Surrogate-model predictions

{"formula": "diamond-cubic carbon", "case": "Br_i diffusion, net charge 0", "xc": "estimated r2SCAN", "migration barrier [eV]": 4.98}